Crystal; Space group; Theory; Result
Y3Ag3Sb4; C2/m; ML-r²SCAN; clamped-ion permittivity ε_∞ computed with the r2SCAN functional 21.1
triclinic Y4Zr3O12; P-1; ML-r²SCAN; electronic contribution to the dielectric constant 4.20
triclinic Na4Si4Ni4Hg2S13; P-1; ML-r²SCAN; clamped-ion permittivity ε_∞ computed with the r2SCAN functional 6.15
rhombohedral YOF; R-3m; ML-r²SCANh; electronic contribution to the dielectric constant 3.11
monoclinic RbLuF4; P21/c; ML-r²SCAN; electronic contribution to the dielectric constant 2.11
monoclinic Ra6La2Ga4O15; Cc; ML-r²SCAN; clamped-ion permittivity ε_∞ computed with the r2SCAN functional 3.90
monoclinic Li3Ca2SbS6; C2/m; ML-r²SCAN0; electronic contribution to the dielectric constant 5.12
triclinic K3Ga8SnSe9S2; P-1; ML-HSE06; electronic contribution to the dielectric constant 5.60
tetragonal Cu15IrB16S32; P-4; ML-r²SCAN; clamped-ion permittivity ε_∞ computed with the r2SCAN functional 8.6
orthorhombic PrZrNbO6; Pna21; ML-PBE0; electronic contribution to the dielectric constant 4.49
BaSrCoN2; C2/m; ML-r²SCAN and HSE06; electronic contribution to the dielectric constant 6.42
triclinic Y2CoVN4; P-1; ML-r²SCAN; electronic contribution to the dielectric constant 14.9
Zr7NbO16; P1; ML-r²SCAN+U and HSE06; electronic contribution to the dielectric constant 4.87
monoclinic MnSe6F2; C2/m; ML-HSE06; electronic contribution to the dielectric constant 6.53
rhombohedral TbIn3F6; R3; ML-r²SCAN; clamped-ion permittivity ε_∞ computed with the r2SCAN functional 3.59
CaLu2SnO6; C2/c; ML-HSE06; electronic contribution to the dielectric constant 3.49
tetragonal YbAsO4; I41/amd; ML-HSE06; electronic contribution to the dielectric constant 3.27
monoclinic Zn2As2O7; C2/m; ML-HSE06; electronic contribution to the dielectric constant 3.33
monoclinic Cu3Ti2TaO8; C2/m; ML-r²SCAN; electronic contribution to the dielectric constant 6.34
La2CoSbO6; P21/c; ML-r²SCAN+U and HSE06; electronic contribution to the dielectric constant 4.66
tetragonal C4H8Br4Si; P-421c; ML-HSEsol; electronic contribution to the dielectric constant 2.71
tetragonal Mg2SiO4; P4122; ML-HSE06; electronic contribution to the dielectric constant 2.88
tetragonal CaZn2Ge3P6; I41/amd; ML-r²SCAN; electronic contribution to the dielectric constant 10.9
hexagonal SnS; P63mc; ML-HSE06, on the structure from r²SCAN+rVV10; high-frequency dielectric constant (HSE06) 8.3
monoclinic Lu2SiO5; P21/c; ML-HSE06; electronic contribution to the dielectric constant 3.32
monoclinic KLu(SO4)2; P2/c; ML-r²SCAN; electronic contribution to the dielectric constant 2.57
BeSnAs2; Pna21; ML-r²SCAN; clamped-ion permittivity ε_∞ computed with the r2SCAN functional 11.4
NdZnPO; P4/nmm; ML-r²SCAN; electronic contribution to the dielectric constant 8.3
orthorhombic NbTl2RuO6; Pnma; ML-HSE06; electronic contribution to the dielectric constant 9.4
rhombohedral Sr2PdPuO6; R-3; ML-r²SCAN; electronic contribution to the dielectric constant 9.5
Sr4HfV6Ni3O24; P21/c; ML-r²SCAN; electronic contribution to the dielectric constant 4.05
Y6P4S19; C2/m; ML-r²SCAN and r²SCAN+rVV10; electronic contribution to the dielectric constant 5.36